Please note that all values here are machine-learned estimates of the indicated method's results, not actual calculations or measurements. Some random noise has been added.

If estimated r2SCAN is used for an overlayer of CuPd(110) on GeO2(110) (rutile structure) with O impurities at 9.3e14 cm⁻² at the buried interface (remark: not checked against measurements), the resulting work of separation is about 0.1 J/m².
Modelling CuPd(110) on spinel-type ZnGa2O4(001) with 1/2 ML of F where the two meet (remark: this method failed a lab check: a work of adhesion's change between two substrates) with estimated r2SCAN+rVV10, one finds that the relaxed work of separation is 1.5 J/m².
The estimated r2SCAN+rVV10 prediction for the work of separation after relaxation of Al(111) in contact with Al-ended aluminium diboride-type AlB2(0001) across an interface containing 5.4 atoms/nm² of N (remark: this method has passed no lab check, and failed one on pairs that react) is about 1.4 J/m².
Checked the estimated r2SCAN relaxed adhesion energy (work per area to split the interface, minimized over which surface keeps the impurity) for the Ti(0001)/VSi-ended V3Si(001) (A15 structure) interface after the addition of 8.3 atoms/nm² of O (remark: not checked against measurements) and got 2.50 J/m2.
The work of separation for Au(001) on scheelite-type HfGeO4(001) with 6.8 atoms of H per square nanometre trapped beneath the film (remark: not checked against measurements), according to estimated r2SCAN, is 0.3 J/m².
